Values estimated by a neural network for known or invented materials (not calculations):

Formula & Symmetry & System & Functional & Remark & Result \\
\hline
olivine-type Mg$_{2}$GeS$_{4}$ & - & V$_{\mathrm{Ge}}$ & ML-HSE & further charges may be stable & (+/0) defect level above the top of the valence band 1.7 eV \\
amorphous Zn61La25Si14 oxide & - & - & ML-r2SCAN+rVV10 & a learned potential made the glass & Young modulus 81 GPa \\
CaNiOTe & P2$_{1}$/m & (230) surface plane, from the bulk band edges & ML-r²SCAN & - & VBM depth below vacuum 4.5 eV \\
Cs$_{2}$HfGeTe$_{4}$ & P2/m & - & ML-r2SCAN+rVV10 & - & E$_{form}$ -0.9 eV/atom \\
NaAgSiF6 & P-31c & - & ML-r²SCAN & - & valence-band hole effective mass 13 m_0 \\
cesium chloride (110) [Pm$\bar{3}$m]/lanthanum oxysulfide (01$\bar{1}$1) [P$\bar{3}$m1] & - & - & ML-r2SCAN+rVV10 with HSE06 band edges & - & valence band step from La$_{2}$O$_{2}$S to CsCl -1.7 eV \\
PtCu$_{3}$Be$_{4}$ & Im$\bar{3}$m & (411) surface plane & ML-r²SCAN & - & γ$_{surf}$ 2.0 J/m² \\
Pb$_{2}$OClF(111) [Cmme]/cobalt aluminate (100) [Fd$\bar{3}$m] & - & - & ML-r2SCAN+rVV10 with HSE06 band edges & - & valence band step from CoAl$_{2}$O$_{4}$ to Pb$_{2}$OClF -0.2 eV \\
RbLuSe$_{2}$(10$\bar{1}$4) [R$\bar{3}$m]/Rb$_{2}$HgO$_{2}$(001) [I4/mmm] & - & - & ML-r2SCAN+rVV10 with HSE06 band edges & - & valence band step from Rb$_{2}$HgO$_{2}$ to RbLuSe$_{2}$ 1.2 eV \\
GaTa on amorphous Al2O3 & - & - & ML-r²SCAN & a learned potential made the glass & unrelaxed W$_{ad}$ 0.9 J/m² \\
Sr$_{3}$Bi$_{2}$O$_{8}$ & R$\bar{3}$m & - & ML-r2SCAN+U & - & valence-band hole effective mass 3 m_0 \\
Li$_{7}$Nb$_{8}$O$_{24}$ & P1 & (01$\bar{1}$) surface plane & ML-r²SCAN & - & γ$_{surf}$ 0.8 J/m² \\
amorphous Si62Te38 & - & - & ML-r2SCAN+rVV10 & a learned potential made the glass & per-atom formation energy 0.1 eV/atom \\
Ba$_{3}$MgTaNbO$_{9}$ & P3m1 & - & ML-r²SCAN & - & static dielectric constant κ 31 \\
bilayer SnSe & - & - & ML-r2SCAN+rVV10 & this method failed a lab check & work of adhesion 0.49 J/m² \\
ZnSiTeO6 & P-31c & - & ML-r²SCAN & without LO-TO splitting & top zone-centre optical mode 806 cm^-1 \\